These calculated values have been blurred a little, so none is exact

Q: What does approximate HSE06 give for Pt on a lattice site paired with Sb on a lattice site (Pt_Si–Sb_Si) in diamond cubic Si?
A: The binding energy (positive if they attract) (Fermi level at mid-gap) is 0.56 eV.

Q: What does approximate HSE06 give for a substitutional Sr impurity at the La site paired with a La vacancy (Sr_La–V_La) in rhombohedral perovskite AlLaO3 (remark: Sr_La–v_La(-2) has rearranged away from the named sites; the host may rearrange around Sr_La–v_La(-2))?
A: The transition level above valence band (-2/-3) is 0.15 eV.

Q: What does approximate HSE06 give for a substitutional Hf impurity at the La site paired with an O vacancy (Hf_La–V_O) in hexagonal La2O3 (remark: a level of Hf_La(0) may be missing)?
A: The binding energy (positive if they attract) (between neutral defects) is 0.05 eV.

Task: estimate the approximate HSE06 result for a substitutional Nb impurity at the W site paired with an interstitial H atom (Nb_W–H_i) in 2H-WS2.
Answer: binding energy (positive if they attract) (Nb_W(-1) + H_i(+1) → Nb_W–H_i(0)) 0.69 eV